All values below are estimates from a machine-learned model of what the named method would give, not calculations or measurements. Some random noise has been added.

ML-predicted r2SCAN | Sn(100) on Ga-ended 211 MAX-type Ti2GaC(0001) with Cr at 13.3 atoms per nm² between them (remark: not checked against measurements) | relaxed work of separation | 2.7 J/m²
The value we adopt for the ML-predicted r2SCAN interfacial work of separation (both surfaces relaxed, impurity retained by the one that binds it more strongly) of Zn(0001) on Ti-ended Mn5Si3-type Ti5Si3(10-11) with N at 13.9 atoms per nm² between them (remark: not checked against measurements) is about 0.3 J/m².
If ML-predicted r2SCAN+rVV10 is used for RuAl(110) deposited over Si at 0.81 monolayer coverage on LaScO3(001) (orthorhombic perovskite structure) (remark: this method failed a lab check: a work of adhesion's change between two substrates), the resulting work of adhesion (energy per area to part the interface into relaxed surfaces, leaving the impurity where the energy is lower) is about 1.85 J/m2.
Evaluating the relaxed film-substrate work of separation for the Au(111)/rock salt-type KCl(001) interface with an amount of S equivalent to 3/4 ML (remark: not checked against measurements) with ML-predicted r2SCAN gives 0.0 J/m².
For the Pd(111)/ζ-Fe2N-type Mo2C(101) junction incorporating H at a coverage of 3/4 ML (remark: this method has passed no lab check, and failed one on pairs that react), we find the ML-predicted r2SCAN+rVV10 impurity-modified work of separation to be about 2.6 J/m².
For a system consisting of a film of Cu(001) on Ti-ended TiB2(0001) (aluminium diboride structure) with 13.9 atoms of O per square nanometre at the interface (remark: this method has passed no lab check, and failed one on pairs that react), the ML-predicted r2SCAN+rVV10 relaxed work of adhesion is about 1.48 J/m².
Within ML-predicted r2SCAN, the relaxed separation work for TiSi2(001) (C54 structure) covered first with Cr impurities at 2.6e14 cm⁻² and then with Sn(100) (remark: not checked against measurements) comes to 1.4 J/m².
The relaxed work of separation (impurity left on the energetically preferred surface) for the Sc(0001)/W2C(111) (ζ-Fe2N structure) stack with Cr at 11.5 atoms per nm² between the layers (remark: not checked against measurements), according to ML-predicted r2SCAN, is 4.1 J/m².
The ML-predicted r2SCAN+rVV10 separation energy per unit area (after relaxation, impurity kept on the side that minimizes the energy) for In(101) on rock salt-type HfN(001) with B at a dose of 1.2e15 cm^-2 trapped beneath the film (remark: this method has passed no lab check, and failed one on pairs that react) is about 2.2 J/m2.
At the ML-predicted r2SCAN level, the work of separation (relaxed, with the impurity staying on whichever surface gives the lower energy) for W(110) on Fe2P-type Pd2Si(10-11) with 8.2e14 P atoms per square centimetre where the two meet (remark: not checked against measurements) is 1.7 J/m².
The ML-predicted r2SCAN separation energy per unit area (after relaxation, impurity kept on the side that minimizes the energy) for a film of Cr(110) on VSi-ended A15-type V3Si(001) with F impurities at 3.8e14 cm⁻² at the interface (remark: not checked against measurements) is 2.7 J/m2.
The ML-predicted r2SCAN prediction for the film-substrate work of separation (including relaxation, with the impurity remaining on the surface where it is more stable) of the interface between NiAl(110) and ZrSi(111) (FeB structure) containing 13.0 atoms of Mn per square nanometre (remark: not checked against measurements) is 3.4 J/m2.
For the Cu(001)/4H-type SiC(11-20) interface after the addition of 3.7e14 atoms/cm² of O (remark: not checked against measurements), the ML-predicted r2SCAN interfacial work of separation is 2.5 J/m2.
If ML-predicted r2SCAN+rVV10 is used for a film of Y(0001) on Mo-ended CuAl2-type Mo2B(001) with 13.1 atoms/nm² of B at the interface (remark: this method has passed no lab check, and failed one on pairs that react), the resulting separation energy per unit area (after relaxation, impurity kept on the side that minimizes the energy) is 5.1 J/m².
ML-predicted r2SCAN | the Sn(100)/Mo-ended CuAl2-type Mo2B(001) junction incorporating O at a coverage of 0.35 ML (remark: not checked against measurements) | work of adhesion (energy per area to part the interface into relaxed surfaces, leaving the impurity where the energy is lower) | 1.4 J/m2
